Estimates, from a fitted model

Columns: ML-estimated mean atomic volume [Å³]; ML-estimated temperature of fusion [K]; ML-estimated bulk modulus B [GPa]; ML-estimated heat of formation [eV/atom]; ML-estimated thermal conductivity [W m⁻¹ K⁻¹]
B2Fe3Yb: 11.3 1777 170 -0.35 13
F2O2S: 15.0 205 8.2 -1.62 1.7
AlCo4Cu3O12: 9.1 1432 199 -1.32 7.1
AlNiSSe: 18.5 1299 61 -0.82 4.6
EuGeLi: 23 1272 39.3 -0.69 2.7
B5O10SmZn: 9.1 1386 173 -2.84 4.6
B5K3Pt9: 15.4 1593 150 -0.31 29
Ca2H14SrTi2: 9.5 1033 48.3 -0.45 3.7
I6K2Mn: 39 692 13.1 -1.05 0.55
In2Mo2O7: 11.8 1695 195 -1.94 4.6
MgRh12B6 [R-3m]: 11.7 1727 240 -0.35 21
TiBr2.95Ga0.05: 28 751 13.6 -1.44 1.0
Ba3Fe4HoO12: 12.5 1614 144 -2.43 2.5
Eu2NSn: 24 1514 54 -1.07 3.4
CoPt2: 13.9 1768 241 -0.09 58
CNiY: 14.9 1869 140 -0.51 15